amorphous Ti52Si48 oxide by ML-HSE06 (remark: a learned potential made the glass) => predicted band gap E$_g$ including band-tail states 4.4 eV
Zr$_5$Ir$_3$Au$_7$ (Imm2) by ML-r²SCAN => predicted band-gap energy 0.0 eV
CsAgCdTe$_2$ (I$\bar{4}$m2) by ML-HSE06 => predicted band-gap energy 1.7 eV
ZnMnTe2 (P-4m2), neutral Te vacancy, Te-rich by ML-r²SCAN => defect formation energy 3.6 eV
Hg in Al at 850 K by ML-r²SCAN => grain boundary segregation free energy -0.4 eV
(20$\bar{1}$)-oriented CsUCl$_5$ surface (C2/c), from the bulk band edges by ML-HSE06 => VBM depth below vacuum 7.2 eV
monoclinic BaTi$_2$O$_5$(10$\bar{1}$) on top of tetragonal CrO$_2$(100) by ML-r2SCAN+rVV10 (remark: this method failed a lab check) => work of separation per unit area 1.4 J/m2
Au host with As solute at T = 700 K by ML-r²SCAN => grain boundary segregation free energy -0.4 eV